Surrogate-model predictions

Crystal	Theory	Remark	Work of separation [J/m²]
Sr(001)/LaOCl(001) interface	ML-r²SCAN+rVV10	this method failed a lab check: a work of adhesion's change between two substrates	0.4
hexagonal BeO(10$\bar{1}$0)/orthorhombic SrCaGe(001) interface	ML-r²SCAN+rVV10	-	0.9
cubic PtSn$_2$(110)/fcc Pb(111) interface	ML-r²SCAN+rVV10	-	1.1
perovskite Ti$_3$AlC(100)/orthorhombic Sb$_2$Se$_3$(100) interface	ML-r²SCAN+rVV10	this method failed a lab check: work of separation	2.1